Estimated by a model fitted to DFT

The C_O-Sb_Hf complex in HfSiO4 (I41/amd) was studied in surrogate HSE06, where its binding energy, neutral complex from neutral partners equals 2.96 eV.
Within ML-HSE06, the As_O-Br_O complex in alpha-quartz GeO2 (P3121) is found to have a binding energy with the Fermi level at the host's own trapped hole's level of -0.74 eV.
Within estimated HSE06, a single Al atom replacing In adjacent to a single Si atom replacing Zn in crystalline InGaZnO4, with Ga and Zn ordered in rows is found to have a binding energy (positive if they attract) (Al_In(0) + Si_Zn(+2) → Al_In–Si_Zn(+2)) of 0.04 eV.
Si substituting for Al beside Be at an Al site in alpha-Al2O3 (R-3c) was studied in surrogate HSE06, where its energy gain upon Be_Al(-1) + Si_Al(+1) → Be_Al–Si_Al(0) equals 0.64 eV.
One Fe atom in an interstitial position as a nearest neighbour of a vacancy left by a missing O atom in α-quartz SiO2 was studied in ML-HSE06, where its charge-neutral pair binding energy equals 0.63 eV.
C on the Al sublattice adjacent to Sc occupying one Al site in wurtzite AlN was studied in ML-predicted HSE06, where its binding energy (positive if they attract) (Fermi level at the valence band's top) equals 0.47 eV.
Within ML-estimated HSE06, the nearest-neighbour configuration of Mn at an interstitial site and a single Nb atom replacing Zr in monoclinic ZrO2 is found to have a complex binding energy, Nb_Zr(-1) + Mn_i(-1) → Nb_Zr–Mn_i(-2) of 0.19 eV.
A complex of selenium at an oxygen site and a Ni_i interstitial in monoclinic HfO2 (P21/c) was studied in ML-estimated HSE06, where its pair binding energy at total charge +6 equals -1.21 eV.
F on the N sublattice next to substitutional Cl on the O site in sinoite (Si2N2O) was studied in ML-HSE06, where its binding energy in the neutral charge state equals 1.16 eV.
A pair made of La replacing Si and an interstitial vanadium atom in beta-trisilicon tetranitride was studied in ML-hybrid DFT (HSE06), where its pairing energy (La_Si^- + vanadium_i^0 -> (La_Si-vanadium_i)^-, energy released on pairing) equals 0.63 eV.
Within ML-estimated HSE06, Hf at a site normally held by Mg with substitutional Hf on the Mg site as its nearest neighbour in MgO (Fm-3m) is found to have a stabilization energy of the pair in Hf_Mg(+2) + Hf_Mg(+2) → Hf_Mg–Hf_Mg(+4) of -1.73 eV.
Within ML-predicted HSE06, the Re_W-Ta_W pair in bulk 2H-WSe2 is found to have a binding energy of the neutral pair of 1.46 eV.